Approximate values from a learned model for possibly hypothetical materials (not calculations).

When Na4CdAs2 [R-3m] is calculated with ML-r2SCAN+rVV10, the mh* (ab plane) is 1.23 m₀.